Estimated by a model fitted to DFT

With estimated HSE06, we obtain for Ba on Hf's site next to Be on Hf's site in monoclinic HfO2 (remark: shallow levels aren't counted) a 0/-2 level, VBM-referenced of 1.44 eV.

Calculations on Mg on the Si sublattice and an interstitial N atom on neighbouring sites in 4H-SiC (P63mc) with ML-HSE06 yield a binding energy (positive if they attract) (Mg_Si(-1) + N_i(+1) → Mg_Si–N_i(0)) of 2.12 eV.

With ML-HSE06, we obtain for the first-neighbour pair formed by the Li_Al substitutional defect and a vacant Al site in alpha-Al2O3 (R-3c) a reaction energy gain for Li_Al(+1) + v_Al(+2) → Li_Al–v_Al(+3) of 0.45 eV.

Calculations on the +2 state of Fe in interstitial configuration in ZrO2 (monoclinic) with ML-estimated r2SCAN yield a kinetic barrier to long-range diffusion of 3.18 eV.